Mg2FeSb2 in P-3m1 was studied in ML-r²SCAN, where its ν equals 0.332.

Sr2Ir4GeAs3 in No. 115 was studied in ML-r²SCAN, where its ν equals 0.321.

Within ML-r²SCAN, Co2NiGe in Cmcm is found to have a ν of 0.328.

Within ML-r2SCAN+rVV10, MgZr5N6 in No. 129 is found to have a ν of 0.219.

Within ML-r²SCAN, FeOIr in No. 14 is found to have a ν of 0.349.

Within ML-r2SCAN+U, KMn7Br3O7F5 in Pm-3m is found to have a ν of 0.303.

Within ML-r²SCAN, ErCoSn in No. 189 is found to have a ν of 0.248.

C4H12AgNAl5 in Cc was studied in ML-r2SCAN+rVV10, where its ν equals 0.275.

Within ML-r²SCAN, Pd5Te3 in No. 129 is found to have a ν of 0.395.

β-potassium bismuth disulfide was studied in ML-r2SCAN+rVV10, where its ν equals 0.253.

Within ML-r²SCAN, La8HfMg2 in C2/m is found to have a ν of 0.293.

BeSnAs2 in No. 122 was studied in ML-r²SCAN, where its ν equals 0.221.

Within ML-r²SCAN, rhodium diarsenide (RhAs2) in No. 58 is found to have a ν of 0.254.

Within ML-r²SCAN, Zn12Te3SO24 in No. 12 is found to have a ν of 0.335.

KSb(CN)3 in No. 14 was studied in ML-r²SCAN, where its ν equals 0.298.

Within ML-r²SCAN, Ca8Au2Ga in No. 12 is found to have a ν of 0.296.